# Predictions of a model fitted to DFT for real and hypothetical materials (not simulated directly)

Calculations on a-Si₀.₇₇Zr₀.₂₃OxNy (N/(N+O) = 0.19) with ML-r2SCAN with HSE06's shift (remark: a learned potential made the glass; this method failed a lab check) yield an estimated Eg (Tauc) of 4.5 eV.
Calculations on amorphous Zr68Y32 oxynitride with 50% N with ML-r2SCAN with HSE06's shift (remark: a learned potential made the glass; this method failed a lab check) yield an estimated Eg (Tauc) of 3.0 eV.
Calculations on a-Al₀.₅₆Si₀.₂₃Hf₀.₁₅Y₀.₀₆O₁.₆₉ with ML-r2SCAN with HSE06's shift (remark: a learned potential made the glass; this method failed a lab check) yield an estimated Eg (Tauc) of 6.1 eV.
Calculations on amorphous Hf73Mg23K4 oxide with ML-r2SCAN with HSE06's shift (remark: a learned potential made the glass; this method failed a lab check) yield an estimated Eg (Tauc) of 5.6 eV.